Learned estimates of DFT results

Formula; Space group; Case; Method; Isotopically pure lattice thermal conductivity [W/(m K)]
Sr₃Ta₃GaAg₃SbS₁₅; P1; T = 300 K; ML-r²SCAN+rVV10; 0.45